Machine-learning estimates, not calculations

Q: What does surrogate r2SCAN+rVV10 give for Sc(0001) on Ti-ended Ti2GaC(0001) (211 MAX structure) (remark: this method has passed no lab check, and failed one on pairs that react)?
A: The work of separation is 3.24 J/m².

Q: What does surrogate r2SCAN+rVV10 give for Cu3Al(001) [Pmmn] on a GeTe(111) [Fm-3m] substrate (remark: this method failed a lab check: work of separation)?
A: The work of separation is 1.18 J/m².

Task: estimate the surrogate r2SCAN+rVV10 result for Fm-3m Co2MnAl(111) on F-43m BeTe(111)A (remark: this method failed a lab check: work of separation).
Answer: work of separation 2.37 J/m²

Task: estimate the surrogate r2SCAN+rVV10 result for Au2O3(100) [Fdd2] on an InSb(110) [F-43m] substrate.
Answer: work of separation 3.01 J/m²

Task: estimate the surrogate r2SCAN+rVV10 result for HfB12(100) [Fm-3m] on a Ta2GaC(0001) [P63/mmc] substrate.
Answer: work of separation 5.13 J/m²

Q: What does surrogate r2SCAN+rVV10 give for TaB(111) [Cmcm] on a MoS2(0001) [R3m] substrate (remark: this method failed a lab check: work of separation)?
A: The work of separation is 1.01 J/m².

Task: estimate the surrogate r2SCAN+rVV10 result for HfH2(101) [I4/mmm] on an AuSn(0001) [P63/mmc] substrate.
Answer: work of separation 2 J/m²

Task: estimate the surrogate r2SCAN+rVV10 result for YRh2(100) [Fd-3m] on an YSi2(10-10) [P6/mmm] substrate.
Answer: work of separation 3.66 J/m²